We used a machine-learned model to estimate what the named method would give for every value below; these are not calculations or measurements. Some random noise has been added.

Q: What is the ML-estimated DFT-r2SCAN work of separation for Co-terminated CoSi(111) (FeSi type) covered first with boron at an areal density of 5.3 nm^-2 and then with Sn(100) (remark: not checked against measurements)? A: 1.27 J m⁻².
With the ML-estimated r2SCAN+rVV10 functional, the impurity-modified work of separation for Sb(0001)/Zr-terminated ZrB2(0001) (aluminium diboride type) with 11.5 atoms/nm² of boron between film and substrate (remark: this method has passed no lab check, and failed one on pairs that react) works out to 1.45 J m⁻².
In this work, the interfacial work of separation (both surfaces relaxed, impurity retained by the one that binds it more strongly) for a layer of Al(111) on a substrate of HfSi2(101) (C49 type) with phosphorus at a coverage of 0.85 ML sandwiched between them (remark: not checked against measurements) at the ML-estimated DFT-r2SCAN level is 1.1 J m⁻².
[ML-estimated r2SCAN+rVV10] The work of separation (relaxed separated slabs minus the joined interface, per unit area, with the impurity on its preferred side) for Sc2O3(110) (bixbyite type) covered first with 1.2e15 magnesium atoms per square centimetre and then with Au(001) (remark: this method failed a lab check: a work of adhesion's change between two substrates) is 1.87 J m⁻².
With ML-estimated DFT-r2SCAN, the relaxed separation work for NiAl(110) on Ta2C(01-11) (anti-CdI2 type) with fluorine at 13.6 atoms per nm² where the two meet (remark: not checked against measurements) is 0.60 J m⁻².
Property: relaxed separation work; system: the Pd(001)/MoO2(100) (tugarinovite type) junction incorporating oxygen at 12.8 atoms per nm² (remark: not checked against measurements); ML-estimated DFT-r2SCAN value: 2.0 J m⁻².
The ML-estimated r2SCAN+rVV10 impurity-modified work of separation for the Ag(001)/ZnO(10-10) (wurtzite type) stack with hydrogen at a coverage of 1 ML between the layers (remark: this method failed a lab check: a work of adhesion's change between two substrates) is 0.8 J m⁻².
If ML-estimated DFT-r2SCAN is used for MoSi2(101) (molybdenum disilicide type) covered first with an amount of titanium equivalent to 3/4 ML and then with Al(111) (remark: not checked against measurements), the resulting relaxed separation work is 3.31 J m⁻².
Within the ML-estimated r2SCAN+rVV10 approximation, the work of adhesion (energy per area to part the interface into relaxed surfaces, leaving the impurity where the energy is lower) for Au(111) in contact with Sr-terminated SrHfO3(101) (orthorhombic perovskite type) across an interface containing 10.5 atoms of chlorine per square nanometre (remark: this method failed a lab check: a work of adhesion's change between two substrates) takes the value about 1.3 J m⁻².
For an overlayer of CuAu(101) on TaSi2(11-21) (C40 type) with fluorine at 8.7 atoms per nm² at the buried interface (remark: not checked against measurements), we find the ML-estimated DFT-r2SCAN work of separation (relaxed, with the impurity staying on whichever surface gives the lower energy) to be about 0.2 J m⁻².
In the case of the Sb(0001)/GaN(11-20) (wurtzite type) boundary decorated with 6.1 atoms/nm² of hydrogen (remark: this method failed its lab check), the separation energy per unit area (after relaxation, impurity kept on the side that minimizes the energy) from ML-estimated r2SCAN+rVV10 is about 0.6 J m⁻².
This section concerns Rh(111) deposited over hydrogen at a dose of 1.1e15 cm^-2 on LiNbO3(11-20) (lithium niobate type) (remark: this method failed a lab check: a work of adhesion's change between two substrates), whose film-substrate work of separation (including relaxation, with the impurity remaining on the surface where it is more stable) in ML-estimated r2SCAN+rVV10 is 0.4 J m⁻².
The table lists the ML-estimated DFT-r2SCAN work of separation (relaxed, with the impurity staying on whichever surface gives the lower energy) for an interface holding carbon at a dose of 7.8e14 cm^-2 between Ni(001) and HfO2(101) (tetragonal zirconia structure) (remark: not checked against measurements) as about 0.7 J m⁻².
Applied to Tl(0001) in contact with B-terminated TaB2(0001) (aluminium diboride type) across an interface containing oxygen at 13.5 atoms per nm² (remark: this method has passed no lab check, and failed one on pairs that react), ML-estimated r2SCAN+rVV10 gives the relaxed work of adhesion as 0.8 J m⁻².
The relaxed separation work (lower of the values for leaving the impurity on the film or on the substrate) for an overlayer of Zn(0001) on NbB(111) (CrB type) with chlorine impurities at 2.4e14 cm⁻² at the buried interface (remark: this method has passed no lab check, and failed one on pairs that react), according to ML-estimated r2SCAN+rVV10, is about 1.6 J m⁻².
In this work, the interfacial work of separation for the V(110)/Zr-terminated Zr2SnC(0001) (211 MAX type) junction incorporating titanium at an areal density of 11.2 nm^-2 (remark: this method has passed no lab check, and failed one on pairs that react) at the ML-estimated r2SCAN+rVV10 level is 3.7 J m⁻².
